Predictions of a model fitted to DFT for known or invented materials (not first-principles results):

[ML-GGA-PBEsol] Zr35N36 (P3m1, No. 156): G = 161 GPa
[ML-r²SCAN] Hf2Se (Cmcm, No. 63): bulk modulus = 112 GPa